Predictions of a model fitted to DFT for known or invented materials (not simulated directly):

When amorphous Hf16.4La14.2Si3.6Sr2.2O63.6 is calculated with ML-r2SCAN+rVV10 (remark: a learned potential made the glass), the formation energy is -3.7 eV per atom.
When amorphous B61W39 oxynitride with 50% N is calculated with ML-r2SCAN+rVV10 (remark: a learned potential made the glass), the formation energy is -1.5 eV per atom.
When amorphous tin-gallium-antimony-tellurium (12 at.% Sn, 9 at.% Ga, 40 at.% Sb and 39 at.% Te) is calculated with ML-r2SCAN+rVV10 (remark: a learned potential made the glass), the formation energy is 0.0 eV per atom.
When amorphous lutetium-germanium-antimony (53 at.% Lu, 34 at.% Ge and 13 at.% Sb) is calculated with ML-r2SCAN+rVV10 (remark: a learned potential made the glass), the formation energy is -0.7 eV per atom.
We ran ML-r2SCAN+rVV10 on amorphous Ti19.6Ta8.5Al4.6O67.3 (remark: a learned potential made the glass) and found that its formation energy is -3.2 eV per atom.
We ran ML-r2SCAN+rVV10 on amorphous Sb46In29Na25 oxide (remark: a learned potential made the glass) and found that its formation energy is -1.7 eV per atom.
We ran ML-r2SCAN on amorphous molybdenum-niobium-nitrogen (48 at.% Mo, 23 at.% Nb and 29 at.% N) (remark: a learned potential made the glass) and found that its formation energy is -0.3 eV per atom.
When amorphous Zr18.7La11.3Hf5.3O64.8 is calculated with ML-r2SCAN+rVV10 (remark: a learned potential made the glass), the formation energy is -3.7 eV per atom.